Surrogate-model predictions

{"compound": "θ-Al2O3", "space_group": "C2/m", "system": "nearest-neighbor pair of a hydrogen interstitial and phosphorus on the oxygen site", "method": "ML-estimated HSE06", "binding energy (positive if they attract) (P_O(-1) + H_i(-1) → P_O–H_i(-2)) [eV]": -0.36}
{"compound": "monoclinic HfO2", "space_group": "P21/c", "system": "nearest-neighbor pair of tellurium on the oxygen site and lithium substituting for hafnium", "method": "ML-predicted HSE06", "binding energy (positive if they attract) (Fermi level at the conduction band's bottom) [eV]": 1.23}